The following values are all machine-learning estimates of the named functional's results, rather than calculations or measurements. Some random noise has been added.

The ML-predicted r²SCAN prediction for the best-site segregation energy (interface minus semiconductor interior) of an interface between TiSi and SiGe(001) containing a single Nb interstitial (remark: an idealized interface) is -2.5 eV.
In the case of Al on the Ge sublattice at the interface between Yb and Ge(111) (remark: an idealized interface), the solute segregation energy (energy with the dopant at its preferred interface site less that with it in the semiconductor) from ML-predicted r²SCAN is -0.47 eV.
Note that the ML-predicted r²SCAN bulk-to-interface transfer energy (dopant energy at the best interface site minus that in the semiconductor) for a single Mn interstitial at the interface between Cr3Ge and SiGe(001) (remark: an idealized interface) is -3.11 eV.
At the ML-predicted r²SCAN level, the segregation energy for substitutional Ga on the Ge site at the interface that Ge(110) forms with Ti3Au (remark: an idealized interface) is about -0.80 eV.
Within the ML-predicted r²SCAN approximation, the segregation energy (final minus initial energy as the dopant leaves the semiconductor interior for the best interface site) for substitutional P on the Si site at the Hf2Si/SiGe(001) interface (remark: an idealized interface) takes the value about -1.4 eV.
Note that the ML-predicted r²SCAN segregation energy (final minus initial energy as the dopant leaves the semiconductor interior for the best interface site) for an interface between Lu and Si(111) containing one Cr atom in an interstitial position (remark: an idealized interface) is about -2.7 eV.
In ML-predicted r²SCAN, the dopant segregation energy (positive if the dopant prefers the semiconductor interior to every interface site) associated with substitutional Mg at the boundary between SiGe(001) and a film of Lu (remark: an idealized interface) is about -0.5 eV.
Note that the ML-predicted r²SCAN interfacial segregation energy (energy at the preferred interface site, taking the semiconductor interior as zero) for the TaGe2/Si(001) interface with B at an interstitial site (remark: an idealized interface) is -3.34 eV.
For one H atom in an interstitial position at the buried interface of Nb5Si3-covered Ge(111) (remark: an idealized interface), the dopant segregation energy (best interface site relative to the semiconductor interior, negative if the interface is preferred) expected from ML-predicted r²SCAN is -1.8 eV.
For interstitial Al at the interface between EuSi2 and Si(110) (remark: an idealized interface), we find the ML-predicted r²SCAN segregation energy (energy change on moving the dopant from inside the semiconductor to its most stable interface site) to be -3.4 eV.
The ML-predicted r²SCAN prediction for the segregation energy (energy change on moving the dopant from inside the semiconductor to its most stable interface site) of substitutional S on the Si site at the La (fcc)/SiGe(110) interface (remark: an idealized interface) is -3.86 eV.
The short answer is that the ML-predicted r²SCAN segregation energy (best interface site versus semiconductor bulk, negative values favour pile-up) for one Al atom in place of a host Si atom at an interface site in the Tm (hcp)/SiGe(001) stack (remark: an idealized interface) is -0.84 eV.
Note on Ga substituting for Si at the interface between W and SiGe(110) (remark: an idealized interface): segregation energy (energy change on moving the dopant from inside the semiconductor to its most stable interface site) with ML-predicted r²SCAN is -0.1 eV.
For a system consisting of an interstitial Pt atom at the Ge(001) face beneath a layer of PdIn (remark: an idealized interface), the ML-predicted r²SCAN segregation energy (negative when the best interface site is more stable than a site inside the semiconductor) is -1.6 eV.
